Estimates, from a fitted model

Columns: ML-estimated mean atomic volume [Å³]; ML-estimated bulk modulus K [GPa]
VIn2 = 20.0 78
KFeBr4 = 32.8 12.1
Sr3Ge6N2O12 = 13.96 81
K3BiAs2O8 = 16.27 43.0
ZnH6C6N4 = 11.33 13.4
Se6Mg23 (space group Fm-3m, No. 225) = 22.3 42.2
Li12C5FNO = 10.41 49.3
Zn2IF3 = 18.18 38.4